monoclinic P3TeO9 (space group Cc, #9), Zr replacing O by ML-hybrid DFT (HSE06) (remark: further charges may be stable) → ε(+/0) − E_v 1.72 eV
YNi4Cd2 (space group I4/mmm) by ML-DFT (r2SCAN) → electrical resistivity at 300 K 15.5 μΩ-cm
hexagonal ReTi3Hf2 (space group P6_3/mmc, #194), (11-22)-oriented surface by ML-DFT (r2SCAN) → work function φ 3.68 eV
tetragonal Bi3CuGa3LaSe4S6 (space group P4, #75) by ML-r²SCAN+rVV10 → conduction-band effective mass 0.55 mₑ